Neural-network predictions for known or invented materials (not calculations)

We ran ML-r²SCAN on tetragonal Ge12 Ir15 Rh5 Y6 in P4̄m2 and found that its plasma energy is 2.9 eV.
We ran ML-r2SCAN with HSE06 band edges on the N_Se defect in monoclinic Al2 Se3 in Cc (remark: further charges may be stable) and found that its (0/-1) level relative to the valence band maximum is 0.5 eV.
When the junction between BaSn₀.₂₅Ti₀.₇₅O₃ and K₀.₅Na₀.₅TaO₃, (001) orientation, at the in-plane lattice constant of K₀.₅Ag₀.₅TaO₃ is calculated with an ML model of a dielectric-dependent hybrid with spin–orbit coupling (remark: this method failed a lab check), the valence band offset Ev(BaSn₀.₂₅Ti₀.₇₅O₃) − Ev(K₀.₅Na₀.₅TaO₃) is 0.1 eV.
We ran ML-r²SCAN on the (210) surface of CdSnN2 in Pna21 and found that its surface energy per unit area is 1.4 J/m2.
When trigonal Bi1 O6 Os1 Sr1 in P3̄1c is calculated with ML-HSE, the predicted bandgap is 1.2 eV.
When Ag₂SeO₄(011)/TmOI(001) is calculated with ML-r2SCAN+rVV10 (remark: this method failed a lab check), the ideal work of separation is 0.4 J/m2.
When trigonal Ir2 Ni1 O6 in P321 is calculated with ML-r²SCAN, the predicted bandgap is 0.0 eV.
When Zr5Se3S in P63/mcm is calculated with ML-r²SCAN, the rigidity modulus is 61 GPa.
We ran ML-r²SCAN on tetragonal ordered Ca₀.₈Sr₀.₂SnO₃ in P4/mmm and found that its static dielectric constant κ is 23.
When monoclinic Br1 H6 N2 Na1 in C2/c is calculated with ML-r2SCAN+rVV10, the formation energy from the elements is -0.6 eV per atom.
When orthorhombic C1 Ga2 Ti2 in Cmmm is calculated with ML-r²SCAN, the formation energy from the elements is -0.6 eV per atom.
We ran ML-HSE06+D3 on triclinic Cs1 Sn1 Te2 in P1̄ and found that its formation energy from the elements is -0.7 eV per atom.
We ran ML-r²SCAN on monoclinic C3 Fe4 Ir3 Lu3 O24 in C2/m (temperature: 300) and found that its Tr(κL)/3 of the isotopically pure material at 300 K (BTE, r2SCAN functional) is 5 W m⁻¹ K⁻¹.
When a film of IrSn₂ on AlGaN₂(101̄0) is calculated with ML-r2SCAN with HSE06 band edges (remark: this method failed a lab check), the φBn is 2.2 eV.
We ran ML-r2SCAN+rVV10 with HSE06 band edges on the GdGaO₃(100)/LaAsTe(001) heterointerface (remark: 4f levels left out) and found that its valence band offset Ev(GdGaO₃) − Ev(LaAsTe) is -4.0 eV.
We ran ML-r2SCAN+rVV10 on monolayer PdS2 on ZrSiS and found that its unrelaxed separation energy per unit area is 0.3 J/m2.
We ran ML-r2SCAN with HSE06 band edges on the Cl_O defect in monoclinic Ba2 O8 Si3 in P2₁/c (remark: further charges may be stable) and found that its (+1/0) level relative to the valence band maximum is 4.6 eV.
When the (110) surface of Sc3TaO7 in C2221 is calculated with ML-r²SCAN, the surface energy per unit area is 1.0 J/m2.
We ran ML-r²SCAN on tetragonal Ge1 Mg1 Zr2 in P4/mmm and found that its plasma energy is 4.2 eV.
We ran ML-r²SCAN on orthorhombic Ca2 O4 Sn1 in Pbam and found that its formation energy from the elements is -2.7 eV per atom.
When amorphous Ga₀.₁₂Si₀.₀₆Se₀.₁₆S₀.₆₆ is calculated with ML-r2SCAN+D3 (remark: a learned potential made the glass), the form. energy is -0.2 eV per atom.
When triclinic Co7 Mn3 Ni2 O20 V2 in P1 is calculated with ML-r2SCAN+U, the formation energy from the elements is -1.7 eV per atom.
We ran ML-r²SCAN on orthorhombic Co1 La3 Sr1 in Cmmm and found that its formation energy from the elements is 0.1 eV per atom.
When triclinic S6 Sb2 Tl2 U1 in P1̄ is calculated with ML-r²SCAN, the electronic part of the relative permittivity at the r²SCAN level is 7.5.
When Ag2CdGeSe4 in I-42m is calculated with ML-r2SCAN+rVV10, without spin-orbit coupling, over all directions, the electron effective mass is 0.08 m_0.
When monoclinic H1 K3 O8 Se2 in C2/c is calculated with ML-r²SCAN, the static dielectric constant κ is 7.
We ran ML-r²SCAN on monoclinic Cu1 La1 Li1 O2 Pu1 S2 in Cm and found that its electronic part of the relative permittivity at the r²SCAN level is 6.8.
We ran ML-HSE06 with spin–orbit coupling on the junction between InGaAs (In fraction 0.125) and In₀.₄₃₇₅Ga₀.₅₆₂₅As₀.₈₁₂₅P₀.₁₈₇₅, (001) orientation, at the in-plane lattice constant of InP (remark: this method failed a lab check) and found that its conduction band offset Ec(In₀.₄₃₇₅Ga₀.₅₆₂₅As₀.₈₁₂₅P₀.₁₈₇₅) − Ec(In₀.₁₂₅Ga₀.₈₇₅As) is 0.0 eV.
When the junction between BiGa₀.₇₅Sc₀.₂₅O₃ and BiAlO₃, (001) orientation, at the in-plane lattice constant of SrZr₀.₅Sn₀.₅O₃ is calculated with an ML model of a dielectric-dependent hybrid with spin–orbit coupling (remark: this method failed a lab check), the valence band offset Ev(BiGa₀.₇₅Sc₀.₂₅O₃) − Ev(BiAlO₃) is 0.2 eV.
When the Mo(110)/α-In₂Se₃ monolayer (octahedral In down) junction is calculated with ML-r2SCAN+rVV10, the unrelaxed separation energy per unit area is 5.2 J/m2.
We ran ML-r2SCAN with HSE06 band edges on ZrCr2 on Si(110) (remark: this method failed a lab check) and found that its φBn is 0.4 eV.
When C6H7GeO2 in P-1 is calculated with ML-r2SCAN+rVV10, the electron effective mass is 4 m_0.